Values estimated by a neural network for real and hypothetical materials.

ML-r2SCAN with hybrid band edges run on amorphous Al0.5Dy0.5O1.09N0.27 gate dielectric on ML MoS2 (remark: a learned potential made the glass; this method failed a lab check; 4f levels left out) finished: conduction-band offset ΔEc (Al0.5Dy0.5O1.09N0.27 minus MoS2) = 2.80 eV
ML-r2SCAN with hybrid band edges run on amorphous La0.9Ca0.1O1.45 gate dielectric on GaN (remark: a learned potential made the glass; this method failed a lab check) finished: conduction-band offset ΔEc (La0.9Ca0.1O1.45 minus GaN) = 1.65 eV
ML-r2SCAN with hybrid band edges run on amorphous Ga0.5Zr0.5O1.27N0.32 on monolayer MoTe2 (remark: a learned potential made the glass; this method failed a lab check) finished: conduction-band offset ΔEc (Ga0.5Zr0.5O1.27N0.32 minus MoTe2) = 1.00 eV
ML-r2SCAN with hybrid band edges run on amorphous La0.8Hf0.2O1.37N0.15 gate dielectric on SiGe3 (remark: a learned potential made the glass; this method failed a lab check) finished: conduction-band offset ΔEc (La0.8Hf0.2O1.37N0.15 minus SiGe3) = 2.14 eV
ML-r2SCAN with hybrid band edges run on amorphous Al2Be2O5 on GaN (remark: a learned potential made the glass; this method failed a lab check) finished: conduction-band offset ΔEc (Al2Be2O5 minus GaN) = 2.82 eV
ML-r2SCAN with hybrid band edges run on amorphous ZrxTi1−xO2 (x = 0.8) gate dielectric on 4H-SiC (remark: a learned potential made the glass; this method failed a lab check) finished: conduction-band offset ΔEc (Zr0.8Ti0.2O2 minus 4H-SiC) = 0.05 eV
ML-r2SCAN with hybrid band edges run on amorphous Y0.9Lu0.1O1.5 on InGaP2 (remark: a learned potential made the glass; this method failed a lab check) finished: conduction-band offset ΔEc (Y0.9Lu0.1O1.5 minus InGaP2) = 1.61 eV
ML-r2SCAN with hybrid band edges run on amorphous MgxBa1−xO (x = 0.8) gate dielectric on GaN (remark: a learned potential made the glass; this method failed a lab check) finished: conduction-band offset ΔEc (Mg0.8Ba0.2O1 minus GaN) = 1.20 eV
ML-r2SCAN with hybrid band edges run on amorphous Hf0.8Al0.2O1.9 gate dielectric on 4H-SiC (remark: a learned potential made the glass; this method failed a lab check) finished: conduction-band offset ΔEc (Hf0.8Al0.2O1.9 minus 4H-SiC) = 0.98 eV
ML-r2SCAN with hybrid band edges run on amorphous Sr0.8Lu0.2O1.1 on GaN (remark: a learned potential made the glass; this method failed a lab check) finished: conduction-band offset ΔEc (Sr0.8Lu0.2O1.1 minus GaN) = 1.14 eV
ML-r2SCAN with hybrid band edges run on amorphous Ba0.8Ti0.2O1.2 on 3C-SiC (remark: a learned potential made the glass; this method failed a lab check) finished: conduction-band offset ΔEc (Ba0.8Ti0.2O1.2 minus 3C-SiC) = 2.03 eV
ML-r2SCAN with hybrid band edges run on amorphous In0.9Ba0.1O1.45 gate dielectric on GaN (remark: a learned potential made the glass; this method failed a lab check) finished: conduction-band offset ΔEc (In0.9Ba0.1O1.45 minus GaN) = -1.41 eV
ML-r2SCAN with hybrid band edges run on amorphous Ge0.9Ga0.1O1.42N0.35 on 4H-SiC (remark: a learned potential made the glass; this method failed a lab check) finished: conduction-band offset ΔEc (Ge0.9Ga0.1O1.42N0.35 minus 4H-SiC) = -0.31 eV
ML-r2SCAN with hybrid band edges run on amorphous Al1O1.09N0.27 on monolayer WSe2 (remark: a learned potential made the glass; this method failed a lab check) finished: conduction-band offset ΔEc (Al1O1.09N0.27 minus WSe2) = 1.19 eV
ML-r2SCAN with hybrid band edges run on amorphous Sc2O3 on InP (remark: a learned potential made the glass; this method failed a lab check) finished: conduction-band offset ΔEc (Sc2O3 minus InP) = 2.53 eV
ML-r2SCAN with hybrid band edges run on amorphous NdBO3 gate dielectric on InAs (remark: a learned potential made the glass; this method failed a lab check; 4f levels left out) finished: conduction-band offset ΔEc (NdBO3 minus InAs) = 3.98 eV